These calculated values have been blurred a little, so none is exact

| Compound | Symmetry | Case | Functional | Remark | Result |
|---|---|---|---|---|---|
| monoclinic HfO2 | P21/c | Cu-Mg pair (Cu_{i}–Mg_{Hf}) | approximate DFT-HSE06 | - | binding energy (positive if they attract) (Mg_Hf(-1) + Cu_i(+2) → Mg_Hf–Cu_i(+1)) 1.88 eV |
| alpha-Al2O3 | - | vacancy-C pair (V_{Al}–C_{Al}) | approximate DFT-HSE06 | C_Al–v_Al(-3) may not be converged | transition level above valence band (-2/-3) 5.53 eV |